## amorphous Sb17Ge14As69
ML-r²SCAN+D3 results
remark: a learned potential made the glass
formation energy: 0.0 eV/atom

## amorphous Sb19S8Se73
ML-r²SCAN+D3 results
remark: a learned potential made the glass
formation energy: 0.0 eV/atom

## amorphous Si96La4 oxide
ML-DFT (r2SCAN) results
remark: a learned potential made the glass
formation energy: -3.0 eV/atom

## glassy SiO2-Ta2O5-MgO (molar ratio 85.6:7:7.5)
ML-DFT (r2SCAN) results
remark: a learned potential made the glass
formation energy: -2.9 eV/atom